Estimates, from a fitted model

# ML-estimated energy gap [electron-volts]; ML-estimated Debye temperature [kelvins]; ML-estimated heat conductivity [W/(m K)]; ML-estimated formation enthalpy [eV atom⁻¹]
copper gallium indium telluride CuGa0.84In0.16Te2 = 1.24 220 4.02 -0.35
Ag2Zr7Cl18 = 1.38 210 1.42 -1.82
CdH2Se0.25Mo0.75O5 = 3.82 290 1.47 -1.42
RbI0.95Br0.05 = 5.84 110 1.68 -1.73
ZnFeRe0.02Mo2.98O8 = 1.16 450 4.16 -1.93
Pt0.7Mn0.3Se2 = 0.80 210 3.08 -0.44
InHg4As3.24Br2.76 = 1.65 140 0.54 -0.34
BaTl0.02Li0.98F3 = 9.23 390 3.10 -3.79
Rb2NiSb2F14 = 4.74 240 1.50 -2.55
gallium indium selenide Ga0.1In1.9Se3 = 1.80 180 1.11 -0.64
Cd3SeO6 (R3, no. 146) = 3.14 300 2.89 -1.23
aluminum antimonide AlSb2 (Pa-3, no. 205) = 0.53 250 7.2 -0.16
La2SeO6 = 4.61 370 3.23 -2.68
Sn0.94B0.06O2 = 3.90 540 39.8 -2.00
K0.5Tl1.5ZnSn2Se6 = 1.76 150 0.484 -0.57
Rb2Sb2P2S11 = 2.50 190 0.96 -0.57
K3Al3Ge7Se20 = 2.40 200 0.72 -0.72
Nb0.5Pt0.5S3 = 1.23 250 5.1 -0.65
Hg1.875Mg5.625As4F6 = 1.52 290 2.06 -1.98
Mn8F3O10 = 1.98 460 2.99 -2.16
rubidium sodium vanadium boride Rb2NaVB6 = 1.11 450 10.8 -0.21
Ba2EuO6Ta = 3.83 360 3.05 -3.44
TeF6Au2I2 = 2.32 130 0.53 -1.18
P1.8As0.2O5 = 5.84 510 3.95 -2.20
HfS0.77Se1.23 (P-3m1) = 1.48 200 5.6 -1.61
Mg2SiTe4 = 1.67 190 1.40 -0.67
Cd0.8Cu2.2O8P2 (P-1, no. 2) = 2.64 430 2.87 -1.87
lithium hafnium nitride Li2HfN2 (P-3m1, no. 164) = 2.68 560 10.4 -1.35
Na2V4Cu3Pd5O24 = 1.49 360 2.87 -1.38
Ca2In0.92Al0.08SbO6 = 4.17 520 3.38 -2.56
silver zinc scandium fluoride Ag2ZnScF7 = 4.50 290 1.10 -2.65
dysprosium ruthenium oxide Dy2Ru2O7 = 0.66 470 3.86 -2.50